compound & space group & method & 589 nm refractive index \\
\hline
AgMgCrS3 & P21/m & ML-r2SCAN shifted to the HSE06 gap & 3.13 \\
MoAsTe2 & P-3m1, trigonal & ML-r2SCAN+rVV10 shifted to the HSE06 gap & 5.06 \\
Sr16Zr7MnSe40 & Pnma, orthorhombic & ML-r2SCAN+rVV10 shifted to the HSE06 gap & 3.09 \\
Cu2AlSbS4 & Pmn21, orthorhombic & ML-r2SCAN shifted to the HSE06 gap & 3.48 \\